Surrogate-model predictions

Compound, Functional, Remark, Work of separation W_sep [J/m^2]
hexagonal VP(10-10)/tetragonal RbAlF₄(100), ML-r2SCAN+rVV10, this method failed a lab check: work of separation, 0.24
kagome CoSn(0001)/cubic InSb(111)B, ML-r2SCAN+rVV10, this method failed a lab check: work of separation, 2.31